{"compound": "TiNi8", "space_group": "I4/mmm", "system": "(301) surface", "method": "an ML model of the study of adsorption in HSE06+D4 (starting from r2SCAN's structures)", "HSE06+D4 adsorption energy of sulfur [eV]": -2.6}
{"compound": "a-Y0.51Ta0.49O1.99", "method": "ML-r2SCAN+rVV10", "remark": "a learned potential made the glass", "E_form [eV/atom]": -3.5}
{"compound": "triclinic Cu3B2O6", "space_group": "P-1", "method": "ML-r2SCAN+U", "estimated energy band gap [eV]": 1.9}
{"compound": "amorphous Mg41Si33Al20Sr6 oxide", "method": "an ML model of a learned potential", "mass density [g/cc]": 2.8}
{"compound": "β-(In0.25Ga0.75)2O3/β-Al1.25In0.5Ga0.25O3 heterostructure on a (001) β-AlIn0.5Ga0.5O3 substrate", "method": "an ML model of a dielectric-dependent hybrid+SOC", "remark": "this method failed a lab check", "conduction-band offset (second layer minus the first layer) [eV]": 0.7}
{"compound": "orthorhombic Sc6IrGa2", "space_group": "Cmcm", "system": "neutral missing Ga atom (VGa), Ga-rich", "method": "ML-DFT (r2SCAN)", "E_form [eV]": 2.4}
{"compound": "glassy 94HfO2-6SrO (mol%)", "method": "ML-r2SCAN+rVV10", "remark": "a learned potential made the glass", "E_form [eV/atom]": -3.7}
{"compound": "Co0.68Cu0.26Fe0.06 metallic glass", "method": "ML-DFT (r2SCAN)", "remark": "a learned potential made the glass", "E_form [eV/atom]": 0.1}